Output of a DFT surrogate for known or invented materials (not simulated directly)

Compound  Functional  Interface energy [J/m²]
PtAl2 on 6H-SiC(000-1)  ML-r2SCAN  1.87